Properties predicted by machine learning.

Calculations on V6Ni3Pt4O27 in P-1 with ML-r²SCAN+U yield an electron effective mass of 8.8 m_e. With ML-r2SCAN, we obtain for triclinic AlAmSr<sub>3</sub>BaSb<sub>2</sub>O<sub>11</sub> in P-1 an electron effective mass of 1.39 m_e. With ML-r²SCAN+U, we obtain for BaY8O16 in P-1 an electron effective mass of 3.0 m_e. Calculations on rhombohedral ordered Bi<sub>2</sub>Se<sub>1.5</sub>S<sub>1.5</sub> in R3m with ML-r²SCAN+rVV10 yield an electron effective mass of 0.248 m_e. Calculations on triclinic C<sub>21</sub>H<sub>14</sub>BrNO in P-1 with ML-r²SCAN+rVV10 yield an electron effective mass of 6.6 m_e. Calculations on monoclinic NpNaRbCl<sub>6</sub> in Pm with ML-r²SCAN+rVV10 yield an electron effective mass of 28 m_e. Calculations on monoclinic ErKBr<sub>4</sub> in P2/c with ML-r²SCAN+rVV10 yield an electron effective mass of 1.89 m_e. Calculations on trigonal Ta<sub>7</sub>LaO<sub>19</sub> in P31c with ML-r2SCAN yield an electron effective mass of 2.38 m_e.